Estimates for ideal, clean interfaces

compound  functional  W_sep [J/m²]
film of Ru5Si3(110) [Pbam] on LiPd(10-10) [P-6m2]  ML-r2SCAN+rVV10  3.74
film of Nb4O5(100) [P42/nmc] on platinum(111) [Fm-3m]  ML-r2SCAN+rVV10  4.63